Estimated by a model fitted to DFT

Calculations on Pa-3 CuS2(110) on Immm Nb3B4(001) with ML-r²SCAN+rVV10 yield a work of separation of 3.8 J/m². With ML-r²SCAN+rVV10, we obtain for wurtzite-structured ZnO(11−20) with a Sn(100) overlayer (remark: this method failed a lab check: a work of adhesion's change between two substrates) a work of separation of 0.9 J/m². With ML-r²SCAN+rVV10, we obtain for Cmcm ScGe(111) on Pm-3m MgPd(100) a work of separation of 2.7 J/m². Calculations on Fm-3m AgBr(111) on P-3m1 CaMg2N2(0001) with ML-r²SCAN+rVV10 yield a work of separation of 0.8 J/m². Calculations on Tc(0001) with a TbAs(100) overlayer with ML-r²SCAN+rVV10 yield a work of separation of 2.5 J/m². With ML-r²SCAN+rVV10, we obtain for Cu2HgSiSe4(010) with a Tc(10-11) overlayer (remark: this method failed a lab check: work of separation) a work of separation of 2.2 J/m². With ML-r²SCAN+rVV10, we obtain for AuSn(10-11) with an AuSn4(110) overlayer a work of separation of 1.2 J/m². With ML-r²SCAN+rVV10, we obtain for CrGeTe3(0001) with a Sr2NBr(0001) overlayer a work of separation of 0.2 J/m². Calculations on P63/mmc Re(10-11) on I41/amd HfSiO4(110) with ML-r²SCAN+rVV10 (remark: this method failed a lab check: work of separation) yield a work of separation of 1.7 J/m². Calculations on Co2FeSi(110) with a ZrC(100) overlayer with ML-r²SCAN+rVV10 yield a work of separation of 3.4 J/m². Calculations on α-W(111) with an Ag(100) overlayer with ML-r²SCAN+rVV10 yield a work of separation of 2.9 J/m². With ML-r²SCAN+rVV10, we obtain for SrHg(111) with an In(101) overlayer a work of separation of 1.3 J/m². With ML-r²SCAN+rVV10, we obtain for R-3m PdCoO2(0001) on Fm-3m HfC(100) a work of separation of 4 J/m². With ML-r²SCAN+rVV10, we obtain for Ca2Si(001) with a Cu(110) overlayer (remark: this method failed a lab check: work of separation) a work of separation of 1.9 J/m². With ML-r²SCAN+rVV10, we obtain for Cu2CdSnS4(001) with a Ni(100) overlayer (remark: this method failed a lab check: work of separation) a work of separation of 2.5 J/m². With ML-r²SCAN+rVV10, we obtain for trigonal GeO2(01-11) with a V2AlC(0001) overlayer (remark: this method failed a lab check: work of separation) a work of separation of 3.8 J/m². With ML-r²SCAN+rVV10, we obtain for SiO2(100) (rutile type) with a Pd(111) overlayer (remark: this method failed a lab check: a work of adhesion's change between two substrates) a work of separation of 0.5 J/m². Calculations on NiSi(001) with a Co2Si(001) overlayer with ML-r²SCAN+rVV10 yield a work of separation of 4 J/m². With ML-r²SCAN+rVV10, we obtain for P42/mnm IrO2(110) on I4/mmm Rb2CaH4(001) (remark: this method failed a lab check: work of separation) a work of separation of 0.7 J/m². Calculations on Pm-3m PrB6(111) on R32 Ni3Se2(10-11) with ML-r²SCAN+rVV10 yield a work of separation of 1.2 J/m². With ML-r²SCAN+rVV10, we obtain for BaMg2As2(10-11) with a Zr3Al3C5(0001) overlayer (remark: this method failed a lab check: work of separation) a work of separation of 1 J/m². Calculations on SrGa2Te4(010) with an In(101) overlayer with ML-r²SCAN+rVV10 (remark: this method failed a lab check: work of separation) yield a work of separation of 0.4 J/m². With ML-r²SCAN+rVV10, we obtain for Fe(100) with a Pd3Te2(110) overlayer a work of separation of 2.7 J/m². With ML-r²SCAN+rVV10, we obtain for PtSi(101) with a Zr5Si3(0001) overlayer a work of separation of 3.6 J/m².